Estimates for ideal, clean interfaces

Crystal  Theory  Remark  Result
bct In (110)/face-centered cubic Al (110) interface  surrogate r2SCAN+rVV10  -  work of interfacial separation 1.21 J/m²
Fd-3m LuIr2(100) on P4/mmm Sr2Nb5O9(001)  surrogate r2SCAN+rVV10  -  work of interfacial separation 2.11 J/m²
I4/mcm W2B(211) on Im-3m W(110)  surrogate r2SCAN+rVV10  -  work of interfacial separation 6.29 J/m²
yellow TlI (010)/trigonal SrSb₂O₆ (112̄0) interface  surrogate r2SCAN+rVV10  -  work of interfacial separation 0.54 J/m²
Ir (111)/AlF₃ (011̄2) interface  surrogate r2SCAN+rVV10  this method failed a lab check: a work of adhesion's change between two substrates  work of separation (WoS) 0.35 J/m²
Pd(111) on Sr2TiO4(001) (K2NiF4 structure)  surrogate r2SCAN+rVV10  this method failed a lab check: a work of adhesion's change between two substrates  work of separation (WoS) 1.12 J/m²
cubic GaSb (110)/cubic SrZrO₃ (110) interface  surrogate r2SCAN+rVV10  -  work of interfacial separation 1.27 J/m²
P63/mcm Y5Si3(0001) on P-3m1 SrZn2As2(0001)  surrogate r2SCAN+rVV10  this method failed a lab check: work of separation  work of interfacial separation 1.95 J/m²
cubic HfRu (100)/monoclinic ZrSe₃ (001) interface  surrogate r2SCAN+rVV10  this method failed a lab check: work of separation  work of interfacial separation 3.26 J/m²
cubic BeS (100)/hexagonal AlN (101̄0) interface  surrogate r2SCAN+rVV10  -  work of interfacial separation 2.09 J/m²
orthorhombic Ta₅B₆ (010)/cubic CoAl (100) interface  surrogate r2SCAN+rVV10  -  work of interfacial separation 6.49 J/m²
trigonal SiTe₂ (101̄0)/tetragonal MnPd (001) interface  surrogate r2SCAN+rVV10  -  work of interfacial separation 2.21 J/m²